formula	space group	functional	remark	κ_ph,min [W/mK]
Rh2Ir9Pt	No. 123	ML-r2SCAN	probably metallic, and in good metals electrons carry most of the heat	1.12